Calculated results with some random noise added

Crystal  Symmetry  Case  Theory  Remark  Result
alpha-Al$_{2}$O$_{3}$  R$\bar{3}$c  Cu$_{\mathrm{i}}$–Zn$_{\mathrm{Al}}$ complex  approximate DFT-HSE06  the host may rearrange around Zn_Al–Cu_i(-2); Zn_Al–Cu_i can rearrange into a lower defect  E(0/2-) - E$_{VBM}$ 7.63 eV
wurtzite GaN  P6$_{3}$mc  F$_{\mathrm{i}}$–C$_{\mathrm{N}}$ complex  approximate DFT-HSE06  C_N–F_i(+1) can rearrange into a lower defect; the host may rearrange around C_N–F_i(+1); C_N–F_i can rearrange into a lower defect  E(+/0) - E$_{VBM}$ 0.31 eV
HfZrO$_{4}$  Pc  H$_{\mathrm{i}}$–V$_{\mathrm{O}}$ complex, an ordered alloy  approximate DFT-HSE06  -  association energy ((V$_{\mathrm{O}}$-H$_{\mathrm{i}}$)$^{3-}$ from V$_{\mathrm{O}}^{2-}$ + H$_{\mathrm{i}}^{-}$, energy released on pairing) 0.41 eV
monoclinic ZrO$_{2}$  P2$_{1}$/c  Ta$_{\mathrm{Zr}}$–Ca$_{\mathrm{Zr}}$ complex  approximate DFT-HSE06  -  E(-/2-) - E$_{VBM}$ 4.93 eV
monoclinic HfO$_{2}$  P2$_{1}$/c  Sn$_{\mathrm{Hf}}$–S$_{\mathrm{O}}$ complex  approximate DFT-HSE06  S_O–Sn_Hf(+8) has rearranged away from the named sites; the host may rearrange around S_O–Sn_Hf(+8); S_O–Sn_Hf(+8) may not be converged; the host may rearrange around S_O–Sn_Hf(+6); S_O–Sn_Hf(+6) may not be converged; a level of S_O–Sn_Hf may be missing  E(8+/6+) - E$_{VBM}$ 0.58 eV
quartz (SiO$_{2}$)  P3$_{2}$21  Na$_{\mathrm{i}}$–B$_{\mathrm{Si}}$ complex  approximate DFT-HSE06  -  E(+/0) - E$_{VBM}$ 0.86 eV
4H-SiC  P6$_{3}$mc  Sc$_{\mathrm{Si}}$–Be$_{\mathrm{Si}}$ complex  approximate DFT-HSE06  Be_Si–Sc_Si can rearrange into a lower defect  association energy ((Be$_{\mathrm{Si}}$-Sc$_{\mathrm{Si}}$)$^{2-}$ from Be$_{\mathrm{Si}}^{-}$ + Sc$_{\mathrm{Si}}^{-}$, energy released on pairing) 0.33 eV